# Predictions of a model fitted to DFT for possibly hypothetical materials (not simulated directly)

When orthorhombic Cs2CdGeTe4 (space group Fddd) is calculated with ML-r2SCAN and r2SCAN+rVV10, the static dielectric constant is 9.

We ran ML-r²SCAN on Al54B36Si10 glass (remark: a learned potential made the glass; the modulus is about 15% above a fully relaxed glass's) and found that its Young's modulus is 127 GPa.

We ran ML-r2SCAN+U on a (11-2)-oriented surface of monoclinic MnFe4W3O16 (space group C2) (from the bulk band edges) and found that its ionization energy is 6.7 eV.

We ran ML-r2SCAN+rVV10 with HSE06 band edges on C2/c Pd5B2(100) on Cmcm Sr2Ta2O7(010) (remark: this method failed a lab check) and found that its electron barrier is 0.3 eV.

When RhSb2O4I (space group P-42m) is calculated with ML-r²SCAN, the bulk modulus is 61 GPa.

We ran ML-r²SCAN on orthorhombic Cs2Na3Ge4Pt9 (space group Fmmm) and found that its plasma frequency is 3.0 eV.

We ran ML-r²SCAN on tetragonal Li4IrO4 (space group I4/m) and found that its static dielectric constant is 9.

We ran ML-r²SCAN on hexagonal Ba2Ca3Au3Ge4 (space group P-62m) and found that its estimated band gap is 0.0 eV.